{"compound": "Hg2GeSnAs4", "space_group": "I-4", "system": "(1 1 4) surface", "method": "ML-DFT (PBEsol)", "surface energy [J/m2]": 0.54}
{"compound": "Hf6In2Pd6Au5", "space_group": "Cmme", "method": "ML-r2SCAN meta-GGA", "bare plasma frequency ω_pl [eV]": 3.07}
{"compound": "Mg3W9Rh2", "space_group": "Immm", "method": "ML-r2SCAN meta-GGA", "bare plasma frequency ω_pl [eV]": 3.57}
{"compound": "junction between In0.125Ga0.875As and In0.0625Al0.8125Ga0.125As, coherently strained to (001)-oriented GaAs", "method": "ML-HSE06 with spin–orbit coupling", "remark": "this method failed a lab check", "conduction-band offset (In0.0625Al0.8125Ga0.125As minus In0.125Ga0.875As) [eV]": 0.34}
{"compound": "amorphous SiMgON (30.9 at.% Si, 5.9 at.% Mg, 54.4 at.% O and 8.9 at.% N)", "method": "ML-r2SCAN meta-GGA", "remark": "a learned potential made the glass", "predicted E_gap (incl. tail states) [eV]": 3.90}
{"compound": "Tl2LaBiSe4", "space_group": "P2/m", "method": "ML-r²SCAN+rVV10", "conduction-band effective mass [m_e]": 0.214}
{"compound": "Pt3Ru/amorphous HfSiO4 stack, with 2 O/nm² at the interface", "method": "ML-r2SCAN meta-GGA", "remark": "a learned potential made the glass", "unrelaxed work of separation [J/m2]": 1.10}
{"compound": "amorphous In-Ge-S (35 at.% Ge and 27 at.% S, balance In)", "method": "ML-r²SCAN with HSE06's shift", "remark": "a learned potential made the glass; this method failed a lab check", "predicted E_Tauc [eV]": 0.34}
{"compound": "PbNb2S4", "space_group": "R-3m", "method": "ML-r²SCAN+rVV10", "elastic shear modulus [GPa]": 27.7}
{"compound": "Cs4La2Hf9Ge4P8", "space_group": "P4/mbm", "system": "(3 0 1) surface", "method": "ML-r2SCAN meta-GGA", "electron work function [eV]": 2.83}
{"compound": "C10H8ClN3O2Zn", "space_group": "P-1", "method": "ML-HSE06 hybrid DFT", "optical dielectric constant": 2.89}
{"compound": "HfZr2N4", "space_group": "Immm", "system": "(0 0 1) surface", "method": "ML-r2SCAN meta-GGA", "surface energy [J/m2]": 1.43}
{"compound": "body-centered tetragonal In", "system": "dilute Sr dopant", "method": "ML-r2SCAN meta-GGA", "solution energy referenced to the solute's elemental chemical potential [eV]": -1.43}
{"compound": "NaLi2CeAl15Bi5P12", "space_group": "P-3m1", "method": "ML-r²SCAN+rVV10", "hole effective mass [m_e]": 1.18}
{"compound": "amorphous Zn87As13 oxide", "method": "ML-r²SCAN with HSE06's shift", "remark": "a learned potential made the glass; this method failed a lab check", "predicted E_Tauc [eV]": 2.47}
{"compound": "a-SiO2/a-HfO2 (oxide layer: 75% Mo + 25% Bi)", "method": "ML-r2SCAN meta-GGA", "remark": "a learned potential made the glass; this method failed a lab check; the HfO2 is largely crystalline", "ΔV_T [V]": -0.406}
{"compound": "LaS on BP(001)", "method": "ML-r2SCAN meta-GGA", "specific interface energy γ_i [J/m2]": 0.87}
{"compound": "amorphous Si81B19 oxynitride with 79% N", "method": "ML-r²SCAN+rVV10", "remark": "a learned potential made the glass", "material density [g/cc]": 2.82}
{"compound": "KLaO2", "space_group": "C2/c", "system": "(1 1 -1) surface, from the bulk band edges", "method": "ML-r2SCAN meta-GGA", "E_vac − E_VBM [eV]": 3.75}
{"compound": "Y11Ag5PdPt5", "space_group": "Cm", "method": "ML-r2SCAN meta-GGA", "bare plasma frequency ω_pl [eV]": 2.71}
{"compound": "Ca5Hf2Ti3N10", "space_group": "Cmcm", "system": "(1 3 1) surface, from the bulk band edges", "method": "ML-r2SCAN meta-GGA", "E_vac − E_VBM [eV]": 3.26}
{"compound": "VCoSi/diamond(001) metal-semiconductor junction", "method": "ML-r²SCAN with HSE06 band edges", "remark": "this method failed a lab check", "n-SBH [eV]": 4.00}
{"compound": "Li4MnSi2S7", "space_group": "P1", "system": "Li and Mn on each other's sites, charge: 0", "method": "ML-r2SCAN meta-GGA", "close anti-site pair energy [eV]": 0.29}
{"compound": "Ni(111) coating on Li2CO3(001) (zabuyelite structure)", "method": "ML-r²SCAN+rVV10 with HSE06 band edges", "n-SBH [eV]": 4.10}